Estimated by a model fitted to DFT

{"compound": "bixbyite In2O3", "system": "O_i defect directly beside the In_i defect", "method": "ML-predicted HSE06", "binding energy (positive if they attract) (In_i(+3) + O_i(0) → In_i–O_i(+3)) [eV]": 0.53}
{"compound": "β-Si3N4", "system": "sulfur atom occupying a nitrogen site next to silicon in place of one nitrogen atom", "method": "estimated HSE06", "binding energy (positive if they attract) (between neutral defects) [eV]": 2.7}